Machine-learning estimates, not calculations

Formula, Functional, Remark, Work of separation [J m-2]
orthorhombic CaAg (001)/cubic Pd (111) interface, ML-estimated r2SCAN+rVV10, -, 3.17
hexagonal Cr2AlC (0001)/rhombohedral Ni3S2 (10-11) interface, ML-estimated r2SCAN+rVV10, -, 3.37
cubic ThRh3 (111)/trigonal HfS2 (0001) interface, ML-estimated r2SCAN+rVV10, this method failed a lab check: work of separation, 1.34
cubic NiSi2 (111)/tetragonal MoSi2 (001) interface, ML-estimated r2SCAN+rVV10, -, 2.46
P63/mcm Ti5Si3(10-11) on Cmcm Pd3S(001), ML-estimated r2SCAN+rVV10, -, 4.36
cubic NdSe (100)/cubic YAg (111) interface, ML-estimated r2SCAN+rVV10, -, 1.36
tetragonal Ta4N5 (100)/cubic NbN (100) interface, ML-estimated r2SCAN+rVV10, -, 2.36
tetragonal Hf3Te2 (001)/orthorhombic Ca2Sn (001) interface, ML-estimated r2SCAN+rVV10, this method failed a lab check: work of separation, 0.63
C2/c Cu6Sn5(100) on Fm-3m Li2S(110), ML-estimated r2SCAN+rVV10, this method failed a lab check: work of separation, 0.62
orthorhombic BaCu4S3 (011)/rhombohedral KLuS2 (10-14) interface, ML-estimated r2SCAN+rVV10, -, 0.85
cubic RuAl (100)/monoclinic MoTe2 (001) interface, ML-estimated r2SCAN+rVV10, -, 2.26
cubic DyH2 (111)/orthorhombic Fe3Al2Si4 (001) interface, ML-estimated r2SCAN+rVV10, -, 2.45
Amm2 BaTiO3(100) on P4/nmm BaZrN2(001), ML-estimated r2SCAN+rVV10, -, 3.05
Cmc21 Ca3Ti2O7(110) on I41/amd BaCu2O2(100), ML-estimated r2SCAN+rVV10, -, 1.3
hexagonal Zr5Ge3 (10-10)/orthorhombic CoAsS (100) interface, ML-estimated r2SCAN+rVV10, this method failed a lab check: work of separation, 3.03
orthorhombic PdSi (101)/hexagonal ScTe (10-10) interface, ML-estimated r2SCAN+rVV10, -, 1.03